Machine-learning estimates, not calculations

Q: What does estimated HSE06 give for a pair made of a Si vacancy defect and an Al substitutional on Si in zinc blende SiGe (chemically ordered alloy) (remark: shallow levels aren't counted)?
A: The (2−/3−) CTL below the CBM is 0.04 eV.